Estimates for ideal, clean interfaces

[ML-predicted r2SCAN+rVV10] cubic TaIr3(100)/tetragonal Hf3Te2(001) stack: work of separation (WoS) = 1.76 J/m2
[ML-predicted r2SCAN+rVV10] Fm-3m Cu(111) on Fm-3m NaI(100) (remark: this method failed a lab check: work of separation): work of separation (WoS) = 0.46 J/m2
[ML-predicted r2SCAN+rVV10] I4/m Nb4N5(001) on Fm-3m TaC(100): work of separation (WoS) = 2.17 J/m2
[ML-predicted r2SCAN+rVV10] Al(001) deposited on Mo-ended SrMoO3(001) (cubic perovskite structure) (remark: this method has passed no lab check, and failed one on pairs that react): interfacial cleavage energy = 2 J/m2
[ML-predicted r2SCAN+rVV10] Im-3m Cr(111) on Pm-3m FeNi3(111): work of separation (WoS) = 4.17 J/m2
[ML-predicted r2SCAN+rVV10] cubic LaPd3(111)/rhombohedral Pt2Te3(0001) stack: work of separation (WoS) = 1.48 J/m2
[ML-predicted r2SCAN+rVV10] cubic Co2MnGa(110)/hexagonal ZrB2(10-11) stack: work of separation (WoS) = 3.93 J/m2
[ML-predicted r2SCAN+rVV10] rhombohedral Pt2Te3(0001)/tetragonal SnF4(001) stack (remark: this method failed a lab check: work of separation): work of separation (WoS) = 0.2 J/m2